The numbers that follow are not calculations or measurements: all are machine-learned estimates of what the specified method would give. Some random noise has been added.

Turning to interstitial silver added to a dopant-vacancy complex of composition P2V in Si-I, the ML-HSE neutral-interstitial binding energy amounts to 4.2 eV.
This section concerns the $\mathrm{Cr_{i}}$–$\mathrm{Hf_{Si}}$ pair in Si (elemental silicon), whose binding energy E$_{b}$ for neutral pair from neutral constituents (positive = bound) in ML-HSE is 1.0 eV.
For Ca<sub>Ge</sub>-Li<sub>Ge</sub> in zinc-blende Si<sub>0.5</sub>Ge<sub>0.5</sub> (F-43m, ordered alloy phase), the ML-HSE pair binding energy for neutral defects (energy cost of separating the pair) is about 3.59 eV.
This section concerns the complex formed by substitutional cobalt and substitutional hydrogen in Si, whose binding energy of the complex (neutral pair from neutral constituents, energy cost of separating the pair) in ML-HSE is 2.0 eV.
The ML-HSE total complex binding energy (summed formation energies of the neutral constituents minus that of the neutral cluster) for a vacancy whose nearest neighbours include one S and two Te in diamond cubic silicon (Fd-3m, No. 227) is 8.5 eV.
The short answer is that the ML-HSE trapping energy (energy released when the neutral cluster binds one more neutral interstitial) for the vacancy-centred Zn2V cluster in diamond cubic silicon after capturing hydrogen at an interstitial site is 2.2 eV.
We report the ML-HSE binding energy (positive if they attract) (between neutral defects) for a vacancy of Ge next to Be on Ge's site in zinc-blende SiGe (F-43m, an ordered alloy) as 0.37 eV.
With the ML-HSE functional, the interstitial binding energy (relative to the existing neutral cluster and a distant neutral interstitial, positive if bound) for the complex formed when the platinum interstitial joins the Se3V complex in diamond cubic Si (Fd-3m) works out to about 1.5 eV.
We consider interstitial tungsten added to the vacancy-dopant cluster Mg2V in diamond cubic Si (Fd-3m), for which the ML-HSE interstitial binding energy (relative to the existing neutral cluster and a distant neutral interstitial, positive if bound) is about 3.3 eV.
This section concerns the Li_Si–F_Si pair in zinc-blende SiGe (an ordered alloy), whose binding energy (positive if they attract) (between neutral defects) in ML-HSE is about 1.9 eV.
Next is S on Si's site next to interstitial Ta in zinc-blende SiGe (F-43m, an ordered alloy), where ML-HSE puts the binding energy of the complex (neutral defects, positive if bound) at 0.9 eV.
